Estimated by a model fitted to DFT

{"compound": "ZrGe(001)/InSe(0001) [P-6m2] interface", "method": "ML-estimated r2SCAN+rVV10", "remark": "this method failed a lab check: work of separation", "ideal work of separation [J/m²]": 0.7}
{"compound": "SiS2(010)/BaO(100) interface", "method": "ML-estimated r2SCAN+rVV10", "ideal work of separation [J/m²]": 0.24}
{"compound": "SrSi6N8(100)/FeF2(001) interface", "method": "ML-estimated r2SCAN+rVV10", "ideal work of separation [J/m²]": 2.45}
{"compound": "CoGa(110)/Ti2C(100) interface", "method": "ML-estimated r2SCAN+rVV10", "ideal work of separation [J/m²]": 3.15}
{"compound": "Ti(0001)/RbDyS2(0001) interface", "method": "ML-estimated r2SCAN+rVV10", "remark": "this method failed a lab check: work of separation", "ideal work of separation [J/m²]": 0.37}
{"compound": "Nb5Se4(110)/Co2MnGe(100) interface", "method": "ML-estimated r2SCAN+rVV10", "ideal work of separation [J/m²]": 2.35}
{"compound": "Fd-3m LaMg2(111) on Cmcm YSi(001)", "method": "ML-estimated r2SCAN+rVV10", "ideal work of separation [J/m²]": 1.73}
{"compound": "P63/mmc Pt2Si3(10-10) on P4/nmm BiOI(001)", "method": "ML-estimated r2SCAN+rVV10", "remark": "this method failed a lab check: work of separation", "ideal work of separation [J/m²]": 0.35}